Values estimated by a neural network:

[ML-r2SCAN] NiV5In6 (Cmmm): ΔE_f = -0.06 eV atom⁻¹
[ML-r2SCAN+rVV10] Sn₂Be₃GeAs₆ (I4̄2d, #122), absolute temperature 300 K: κ_lat without phonon-isotope scattering = 26.8 W/(m K)
[ML-r2SCAN on a learned potential's paths] Ga₂VTaO₈ (P1̄, #2), O diffusion via vacancies, ion charge: -2, path: the easiest: E_mig = 0.94 eV
[ML-r2SCAN] SnNb (Pnma, #62): estimated VBM–CBM gap = 0.00 eV
[ML-r2SCAN] Ta₃InN₆(011) slab (Cmcm, #63), from the bulk band edges: ionization energy = 6.01 eV
[ML-HSE06+SOC] ZnₓCd₁₋ₓSe (x = 0.1875)/AlSb heterojunction, coherently strained to (001)-oriented Zn₀.₁₂₅Cd₀.₈₇₅Se (remark: this method failed a lab check): conduction band offset of AlSb with respect to Zn₀.₁₈₇₅Cd₀.₈₁₂₅Se = 1.14 eV
[ML-HSE06] BeMg₁₅Eu₃As₃S₂₅ (P2₁/c, #14): electronic dielectric constant = 5.25
[ML-r2SCAN] AmCs₄O₅ (I4, #79): r2SCAN electronic dielectric constant = 3.83
[ML-HSE06 with spin-orbit coupling where it matters] Eu3GaO6 (Cmc21): CBM effective mass = 18.8 m_e
[ML-r2SCAN] TaSn2 on c-BN(110): energy per unit interface area = 3.59 J m-2
[ML-r2SCAN] NiTaP (Pnma, #62), Ni_Ta + Ta_Ni antisite pair, charge: 0: defect formation energy E_form of a closely spaced antisite pair = 2.83 eV
[an ML model of a dielectric-dependent hybrid+SOC] KTaO₃/PbHfₓTi₁₋ₓO₃ (x = 0.25) heterojunction, coherently strained to (001)-oriented SrTiO₃ (remark: this method failed a lab check): conduction band offset of PbHf₀.₂₅Ti₀.₇₅O₃ with respect to KTaO₃ = -0.14 eV
[ML-HSE06] Cs₂Si(SO₄)₂·6H₂O(102̄) slab (P2₁/c, #14), from the bulk band edges: ionization energy = 7.67 eV
[ML-r2SCAN+rVV10] a-Sn₀.₁₅Ge₀.₀₈As₀.₁₂Se₀.₆₅ (remark: a learned potential made the glass): formation energy = -0.18 eV atom⁻¹
[ML-r2SCAN] a-HfSiO₄–crystalline TaIrC₂ interface (remark: a learned potential made the glass; this method failed a lab check): Φ_m,eff = 4.56 eV
[ML-r2SCAN+rVV10] Fm-3m CrN(100) on Fd-3m Ge(110), fit 2 (remark: this method failed a lab check): work of interfacial separation = 1.11 J m-2